compound & space group & functional & result \\
\hline
rhombohedral Mn4 Sc1 Ti1 & R3m & ML-r²SCAN & K 64 GPa \\
orthorhombic Au1 O1 Te1 Y1 & Cmme & ML-r2SCAN shifted to the HSE06 gap & α$_{direct}$ at λ = 589 nm 7.5 per μm \\